# Surrogate-model predictions (not calculations)

Calculations on β-Ga₂O₃(100) contacted by PtGa₂ with ML-r²SCAN with HSE06 band edges (remark: this method failed a lab check) yield a barrier height Φ_Bp of 3.6 eV.

Calculations on RhAs2 (P21/c) with ML-r²SCAN yield a vibrational Helmholtz free energy at 200 K of 21 meV atom⁻¹.

Calculations on ordered Hg₀.₅Zn₀.₅O (I4₁/amd, #141) with ML-r²SCAN yield a total magnetic moment per atom of 0.00 μB/atom.

With ML-r²SCAN, we obtain for CaIn₃Ni₂ (Cmcm, #63) a Poisson's ratio ν of 0.32.

With ML-r²SCAN, we obtain for GaRhZn (P6̄2m, #189) a T_vis of a 10 nm film of 30 %.

Calculations on C₃₀H₂₄CuBr₆O₁₀S₂ (P1̄, #2) with ML-r²SCAN+rVV10 yield an energy separation to the next valence band of the same spin of 0.37 eV.

Calculations on GeNb₉Ni₄ (I4/mcm, #140) with ML-r²SCAN yield an optical reflectivity R at 633 nm of 62 %.

Calculations on CuGaGe₁₃Si₁₇ (Pm, #6) with ML-r²SCAN yield a C_abs/V of a small sphere in water (700–1350 nm) of 2.1 μm²/μm³.

With ML-r²SCAN, we obtain for P2Te2O9 (Cc) a maximum thin-film energy harvesting figure of merit of 1.4 GPa.

With ML-r²SCAN, we obtain for As₃AuLa₂ (Fmmm, #69) an interband ε_2 at 0.5 eV of 15.

With ML-r²SCAN shifted to the HSE06 gap, we obtain for CaCoN3 (C2/m) an α_dir(589 nm) of 7 per μm.

With ML-r²SCAN with HSE06's shift, we obtain for amorphous 86.4SiO₂-10.8Al₂O₃-2.8Y₂O₃ (mol%) (remark: a learned potential made the glass; this method failed a lab check) a RI at 633 nm of 1.51.